# Learned estimates of DFT results for possibly hypothetical materials

With ML-r²SCAN with HSE06 band edges, we obtain for a Mn<sub>Ge</sub> center in BeGeAs<sub>2</sub> [I-42d, no. 122] (defect formation energy minimized over growth conditions) (remark: further charges may be stable) a midgap formation energy of 0.80 eV. With an ML model of the study of adsorption in HSE06+D4 (starting from r²SCAN's structures), we obtain for a (0001) slab of In<sub>3</sub>Se<sub>4</sub> [R-3m, no. 166] an energy change on hydrogen adsorption using the HSE06 hybrid functional with Grimme's D4 dispersion of 0.70 eV. Calculations on KMnGaBr<sub>4</sub> [P2<sub>1</sub>/m, no. 11] with ML-hybrid DFT (HSE06) yield a predicted band gap of 4.14 eV. With an ML model of a learned potential, we obtain for amorphous Ge15Si85 a ρ of 3.99 g/cm³.